monoclinic AcZn₂SbO₆ (space group C2/m) by ML-r2SCAN+rVV10 => density 7.13 g/cm³